These calculated values have been blurred a little, so none is exact.

For C on O's site next to C on O's site in HfZrO4 (Pc, an ordered alloy) (remark: a level of C_O–C_O may be missing), we find the approximate HSE06 metastable charge-state transition level (+2/+3) under the CBM to be about 4.77 eV.
This section concerns the Cu–S complex (Cu$_\text{Zn}$–S$_\text{O}$) in wurtzite ZnO (P6$_3$mc, no. 186) (remark: Cu_Zn–S_O(+4) may not be converged; Cu_Zn–S_O can rearrange into a lower defect), whose charge-state transition level (+2/+4) referenced to the VBM in approximate PBE0 is about 0.4 eV.
With the approximate r2SCAN+rVV10 with HSE06 band edges functional, the E$_c$(phosphorene) - E$_c$(SiH) for a vertical phosphorene/SiH heterostructure of monolayers works out to -0.87 eV.
Approximate r2SCAN+rVV10 predicts the separation work for Fm-3m NiSi2(111) on P21/c LaVO4(001) (remark: this method failed a lab check: work of separation) to be about 0.89 J/m2.
The entry for Ge on Zr's site next to interstitial O in monoclinic ZrO2 (P21/c) records the approximate HSE06 pair binding energy (isolated defects minus complex) for neutral pair from neutral constituents as about 0.39 eV.
The short answer is that the approximate r2SCAN+rVV10 with HSE06 band edges E$_c$(PdS$_2$) - E$_c$(PtSeTe) for PdS2 on PtSeTe is 0.05 eV.
What does approximate r2SCAN give for the migration barrier height along [0 1 0] of Mg migration by the vacancy mechanism in NiSi (Pnma, orthorhombic, on Ni's site, paired with a vacancy of Ni) (remark: 2 of the search's elastic bands or relaxations gave no result, which could hide a lower path)? 2.6 eV.
Approximate HSE06 | the Al–Si complex (Al$_\text{Hf}$–Si$_\text{Hf}$) in monoclinic HfO$_2$ (P2$_1$/c, no. 14) | pair binding energy (isolated defects minus complex) for neutral pair from neutral constituents | 0.6 eV
